Output of a DFT surrogate for materials that may not exist (not calculations):

According to ML-HSE06 + SOC, the Ge/GaAs0.125P0.875 interface (substrate: GaAs(001)) (remark: this method failed a lab check) has a valence band discontinuity ΔEv (positive if higher in Ge) of 0.8 eV.